Estimated by a model fitted to DFT

ML-predicted HSE06 predicts that an O–Be defect pair (Oᵢ–Beᵢ) in hexagonal GaN has a binding energy (positive if they attract) (Fermi level at the conduction band's bottom) of 2.81 eV. estimated r²SCAN gives Cr diffusing interstitially in wurtzite OZn (space group P6₃mc, No. 186) (1+ charge state) a migration barrier of 0.59 eV. ML-predicted HSE06 predicts that a F–O defect pair (Fᵢ–O_S) in 2H-MoS₂ has a binding energy (positive if they attract) (O_S(0) + F_i(-1) → O_S–F_i(-1)) of 0.34 eV. ML-predicted HSE06 gives Ti on Si's site next to interstitial Li in 4H-SiC (space group P63mc) (remark: shallow levels aren't counted) a transition level below conduction band (+1/0) of 0.78 eV. ML-predicted HSE06 gives Mn on Al's site next to Sn on Al's site in wurtzite AlN (space group P63mc) a binding energy (positive if they attract) (Mn_Al(+1) + Sn_Al(+1) → Mn_Al–Sn_Al(+2)) of -0.43 eV. surrogate HSE06 predicts that a W–Cu defect pair (W_Hf–Cu_Hf) in HfO₂ (space group Pca2₁, No. 29) has a binding energy (positive if they attract) (between neutral defects) of 4.77 eV. ML-estimated HSE06 predicts that a Ca–Ba defect pair (Ca_Zr–Ba_Zr) in monoclinic O₂Zr (space group P2₁/c, No. 14) has a binding energy (positive if they attract) (Ba_Zr(+1) + Ca_Zr(0) → Ba_Zr–Ca_Zr(+1)) of 1.45 eV. surrogate r²SCAN predicts that Pt migration by the interstitial mechanism in Si2N2O (space group Cmc21) (orthorhombic, charge +2) has a migration barrier of 0.87 eV. estimated HSE06 predicts that Al on Ga's site next to Sr on Ga's site in zinc-blende GaP (space group F-43m) has a binding energy (positive if they attract) (Al_Ga(0) + Sr_Ga(+1) → Al_Ga–Sr_Ga(+1)) of 0.15 eV. surrogate HSE06 gives a K–C defect pair (Kᵢ–Cᵢ) in diamond (C) (remark: shallow levels aren't counted) a transition level below conduction band (+1/0) of 2.84 eV. surrogate HSE06 gives C on N's site next to La on B's site in h-BN (space group P63/mmc) a binding energy (positive if they attract) (between neutral defects) of 1.15 eV. surrogate HSE06 gives a Hf–As defect pair (Hf_Zn–As_Se) in zinc-blende SeZn (space group F4̄3m, No. 216) a binding energy (positive if they attract) (Fermi level at the valence band's top) of 0.45 eV. ML-predicted HSE06 predicts that Fe on Ga's site next to Ga on As's site in zinc-blende GaAs (space group F-43m) has a binding energy (positive if they attract) (Fermi level at the conduction band's bottom) of -0.37 eV. estimated HSE06 predicts that Al on La's site next to interstitial Cr in hexagonal La2O3 (space group P-3m1) has a binding energy (positive if they attract) (Al_La(0) + Cr_i(-1) → Al_La–Cr_i(-1)) of 0.84 eV. ML-HSE06 gives a Ca–Be defect pair (Ca_La–Be_La) in rhombohedral AlLaO₃ (space group R3̄c, No. 167) a binding energy (positive if they attract) (between neutral defects) of 0.64 eV. ML-predicted HSE06 gives B on Si's site next to Y on Si's site in α-quartz SiO2 (space group P3221) a binding energy (positive if they attract) (Fermi level at mid-gap) of -0.5 eV.